Output of a DFT surrogate for possibly hypothetical materials

At the ML-r²SCAN+rVV10 level, C$_{16}$H$_{11}$N$_{4}$O$_{3}$Re in P-1, #2 shows an effective hole mass of 14.0 mₑ.
According to ML-HSE06, mercury zinc selenide (HgZnSe$_{2}$) in Pmc2$_{1}$, #26 has a high-frequency dielectric constant ε$_{∞}$ of 7.53.
According to ML-r²SCAN+rVV10 with HSE06 band edges, the interface between Sn(100) and NaTaO$_{3}$(010) has an n-type Schottky barrier height of 0.43 eV.
According to ML-HSE06+SOC, an In$_{0.4375}$Al$_{0.1875}$Ga$_{0.375}$P/Zn$_{x}$Mg$_{1-x}$Se (x = 0.6875) heterostructure, pseudomorphic on GaAs(001) (remark: this method failed a lab check) has a valence band lineup (In$_{0.4375}$Al$_{0.1875}$Ga$_{0.375}$P measured from Zn$_{0.6875}$Mg$_{0.3125}$Se) of 0.57 eV.